ML estimates for materials that may not exist

- C9H17ClO6 in P-6m2: ML-HSE06 estimated bandgap energy 6.55 eV
- CaCO3 in Pnma: ML-HSE06 estimated bandgap energy 6.62 eV
- C12H36AgBiI12N4 in P-1: ML-HSE06 estimated bandgap energy 2.79 eV
- KTmS2 in R-3m: ML-HSE06 (remark: 4f levels left out) estimated bandgap energy 3.30 eV
- Bi7Ge8YTe20 in P3m1: ML-HSE06 estimated bandgap energy 1.09 eV
- C7H12O10PbS in P-1: ML-HSE06 with spin-orbit coupling estimated bandgap energy 4.19 eV
- BiNi5ScO11 in P63: ML-HSE06 estimated bandgap energy 1.38 eV
- C12H8MnN2Se3Sn in P-1: ML-HSE06 estimated bandgap energy 2.25 eV
- C14F15ClCo2 in P21: ML-HSE06 estimated bandgap energy 4.11 eV
- Mo3Zr4Ca4O18 in Cmmm: ML-HSE06 estimated bandgap energy 1.44 eV
- Ir2Li2Na2Br9Cl3 in P-31c: ML-HSE06 estimated bandgap energy 1.54 eV
- ZnCuSiAu3SeS7 in P4mm: ML-HSE06 estimated bandgap energy 1.13 eV
- RbZn2Ge2Au3Se2S6 in I-4: ML-DD-RSH-CAM with spin-orbit coupling estimated bandgap energy 2.67 eV
- Sn2UK3Se6 in C2/m: ML-HSE06 estimated bandgap energy 1.31 eV
- Hg27TeO26 in F-43m: ML-HSEsol estimated bandgap energy 0.06 eV
- W17HfS36 in P-6m2: ML-HSE06+D3 estimated bandgap energy 0.32 eV